# Learned estimates of DFT results for real and hypothetical materials (not calculations)

At the ML-DFT (r2SCAN) level, Mn$_{3}$Cr$_{3}$Si$_{2}$ (R32) shows a figure of merit ρ$_{0λ}$ of 16.9 ×10⁻¹⁶ Ω m².
According to ML-DFT (r2SCAN), Au$_{2}$BaGa (Fmmm) has a reflectance at 650 nm of 62.0 %.
According to ML-DFT (r2SCAN), Fe$_{5}$Zn$_{3}$Sb (I4/m) has a figure of merit ρ$_{0λ}$ of 15.8 ×10⁻¹⁶ Ω m².
At the ML-r2SCAN+rVV10 level, MnSnSe$_{4}$ (C2/m) shows a 33 component of the elastic stiffness tensor in Voigt notation of 97 GPa.
According to ML-DFT (r2SCAN), SrYPd2Zn4 (Amm2) has a λ at the reflectance dip of 455 nm.
At the ML-DFT (r2SCAN) level, CaLaRu$_{2}$Al$_{2}$ (P4mm) shows a solar absorptance at zero transmittance of 45.8 %.
According to ML-DFT (r2SCAN), LaCo$_{4}$Zn (P-6m2) has a lowest free-carrier plasma energy of 3.53 eV.
At the ML-DFT (r2SCAN) level, YbFe$_{4}$C (P6/mmm) shows an ε″(633 nm) of 21.8.
According to ML-DFT (r2SCAN), Cu$_{7}$TePt$_{5}$ (I4/mmm) has a longitudinal sound velocity v$_{L}$ of 4.14 km s⁻¹.
According to ML-r2SCAN+U shifted to the HSE06 gap, Bi$_{5}$ScFe$_{4}$O$_{15}$ (P1) has a static electronic birefringence of 0.057.
At the ML-r2SCAN+rVV10 level, ScAl$_{3}$Te$_{6}$ (P-31c) shows a Pugh's ratio B/G of 1.62.
According to ML-DFT (r2SCAN), Ca$_{7}$Nb$_{3}$Si$_{6}$N$_{17}$ (P1) (T = 300 K) has a median v$_{g}$ (heat carriers) of 3.76 km s⁻¹.